A fitted model's guesses for materials that may not exist (not first-principles results)

Sc3RuC4 on Si (001), with Ag segregated at the interface | ML-r2SCAN with HSE06 band edges (remark: this method failed a lab check) | electron Schottky barrier 0.3 eV
ErBi on ZnO (0001) | ML-r2SCAN with HSE06 band edges (remark: this method failed a lab check; 4f levels left out) | electron Schottky barrier -0.7 eV